Ge$_{\mathrm{i}}$ diffusion in Ca3 Ge4 Ni2 (space group C2/m) (path: the easiest) was studied in ML-r2SCAN on a learned potential's paths, where its migration barrier equals 0.51 eV.
Within ML-r2SCAN, Al6 Mg5 O14 (space group P2/m) is found to have a predicted band gap of 5.23 eV.
the crystalline RhAlN$_2$/a-HfO$_2$ interface, interfacial oxygen 7 nm⁻² was studied in ML-r2SCAN (remark: a learned potential made the glass), where its unrelaxed work of separation equals 3.65 J/m².
Within ML-HSE06, As1 At1 Te1 (space group P3m1) is found to have a predicted band gap of 1.08 eV.
Fe1 Hf1 Sb1 Tc1 (space group F$\bar{4}$3m) was studied in ML-r2SCAN, where its mean lattice thermal conductivity with one isotope of each element at 300 K by the Boltzmann equation in r2SCAN equals 18.8 W/(m K).
Within ML-r2SCAN+rVV10, the dilute limit of Si doping in bismuth-II is found to have a heat of solution from its element of 1.05 eV.
The (107) surface of Ti7Fe14Ni42B10 (space group I4/mmm) was studied in ML-r2SCAN, where its adsorption energy of CO by r2SCAN equals -2.06 eV.
amorphous 34.2La$_2$O$_3$–47TiO$_2$–18.8GeO$_2$ (mol%) was studied in ML-r2SCAN (remark: a learned potential made the glass), where its static dielectric constant equals 21.5.